Estimated by a model fitted to DFT

HfZrO4 [Pc], W on Hf's site next to a vacancy of Hf, an ordered alloy by ML-estimated hybrid DFT (HSE06) (remark: shallow levels aren't counted) -> ε(-7/-8) − Ev 5.53 eV